- Al$_2$CdGe$_2$O$_8$ (P$\bar{3}$c1), T = 300 K: ML-DFT-r2SCAN tunnelling contribution as a percentage of thermal conductivity 4.9
- CoKO$_2$ (P6$_3$/mmc), T = 300 K: ML-r2SCAN+U tunnelling contribution as a percentage of thermal conductivity 0.9